Q: What does ML-r²SCAN give for Ni2O2B3 (No. 139)?
A: The C13 is 66 GPa.

Q: What does ML-r2SCAN+U+rVV10 give for NaTiCl3 (No. 12)?
A: The C13 is 15 GPa.

Q: What does ML-r²SCAN give for TmIrZn (P-62m)?
A: The C13 is 112 GPa.

Task: estimate the ML-r²SCAN result for Ca2PdGa3 (No. 8).
Answer: C13 37 GPa

Task: estimate the ML-r2SCAN+rVV10 result for Li2BaSiSe4 (No. 167).
Answer: C13 24 GPa

Task: estimate the ML-r²SCAN result for Hf3Ni2Cu4 (No. 189).
Answer: C13 131 GPa

Task: estimate the ML-r²SCAN result for Ag2LaIn (No. 157).
Answer: C13 47 GPa

Task: estimate the ML-r2SCAN+rVV10 result for SrY2O2 (I4/mmm).
Answer: C13 19 GPa

Q: What does ML-r²SCAN give for ZrSi2GePt13Rh (R3m)?
A: The C13 is 184 GPa.

Q: What does ML-r2SCAN+rVV10 give for VP2 (No. 12)?
A: The C13 is 82 GPa.

Q: What does ML-r²SCAN give for RuPtAs6 (No. 12)?
A: The C13 is 74 GPa.

Q: What does ML-r²SCAN give for Lu5Ta2O12 (No. 12)?
A: The C13 is 127 GPa.